Surrogate-model predictions for possibly hypothetical materials (not calculations)

With ML-r2SCAN+rVV10, we obtain for amorphous Al43Ge36Si21 oxide (remark: a learned potential made the glass) an E of 83 GPa.